# Estimates from a network trained on simulations for materials that may not exist

Cs$_{7}$Mg$_{8}$Ti$_{7}$Fe$_{2}$F$_{48}$ (space group P$\bar{1}$) by ML-r2SCAN+U => enthalpy of formation -3.56 eV per atom
CdLu$_{2}$O$_{4}$ (space group R$\bar{3}$m) by ML-r2SCAN+U => enthalpy of formation -3.10 eV per atom
Bi$_{3}$TiPd$_{12}$ (space group P4/mmm) by ML-r2SCAN => enthalpy of formation -0.29 eV per atom
Ta$_{9}$S$_{5}$ (space group P4/nmm) by ML-r2SCAN => enthalpy of formation -0.74 eV per atom
CaY3Sr4 (space group P4/mmm) by ML-r2SCAN => enthalpy of formation 0.09 eV per atom
Ba$_{2}$ZnSi (space group Amm2) by ML-r2SCAN => enthalpy of formation -0.35 eV per atom
C10H8CaF4O6 (space group C2/c) by ML-r2SCAN+rVV10 => enthalpy of formation -0.99 eV per atom
Ti$_{2}$FeCo$_{2}$RhAl$_{2}$ (space group P$\bar{4}$m2) by ML-r2SCAN => enthalpy of formation -0.65 eV per atom
Ag$_{4}$TiS$_{4}$ (space group I$\bar{4}$2m) by ML-r2SCAN => enthalpy of formation -0.55 eV per atom
Mg3Ti6In4Ag3 (space group Pmn21) by ML-r2SCAN => enthalpy of formation -0.15 eV per atom
MgIrO3 (space group P-31m) by ML-r2SCAN => enthalpy of formation -1.58 eV per atom
Y$_{4}$GaCu (space group P4/mmm) by ML-r2SCAN => enthalpy of formation -0.28 eV per atom